Estimates, from a fitted model

# ML-estimated energy gap [electronvolts]; ML-estimated Debye temperature Θ_D [K]
ScH6I3N2 is 2.55 174
CuKGeSe3 is 1.52 192
Li0.5Ge0.1Sn0.9Ba1.75S4 is 2.67 230
Sb2Se0.5O2.5 is 2.33 237
Sr2Rh0.95V0.05TaO6 is 2.19 432
AgInCd2S4 [Pmn2_1] is 1.92 210
CsEu0.5Ca0.5Cl3 is 3.38 190
Sb5SiTe5 is 0.49 182